{"formula": "amorphous Sb74Al19Zr7 oxide", "xc": "ML-r2SCAN+rVV10", "remark": "a learned potential made the glass", "Young's modulus E [GPa]": 95}
{"formula": "Rb4CdBr6", "sg": "R-3c", "xc": "ML-r2SCAN and r2SCAN+rVV10", "static dielectric constant ε0": 5.93}
{"formula": "glassy La0.56Al0.44O0.6N0.6", "xc": "ML-r2SCAN+rVV10", "remark": "a learned potential made the glass", "dens. [g/cm³]": 5.26}
{"formula": "BaTl2Se4", "sg": "P4/nbm", "xc": "ML-r2SCAN and r2SCAN+rVV10", "ε_inf": 7.29}
{"formula": "CaAl3", "sg": "P63/mmc", "xc": "ML-r2SCAN meta-GGA", "remark": "without LO-TO splitting", "top zone-centre optical mode [cm-1]": 335}
{"formula": "Ag2ZrCl6", "sg": "C222", "xc": "ML-r2SCAN+rVV10", "conduction-band effective mass [mₑ]": 2.49}
{"formula": "SrMg6Zn3", "sg": "C2/m", "xc": "ML-r2SCAN meta-GGA", "G [GPa]": 24.1}
{"formula": "VB2–ZnO(10-10) interface", "xc": "ML-r2SCAN meta-GGA", "interfacial energy γ [J m-2]": 1.56}